| Compound | Symmetry | Theory | E_form [eV per atom] |
|---|---|---|---|
| Ca3Ni4In2 | C2/m | ML-DFT-r2SCAN | -0.24 |
| Na3Si2Au5S7 | P-1 | ML-DFT-r2SCAN | -0.68 |
| RbLaI4 | C2/c | ML-r2SCAN+rVV10 | -1.74 |
| ZnPdP | P4/nmm | ML-DFT-r2SCAN | -0.28 |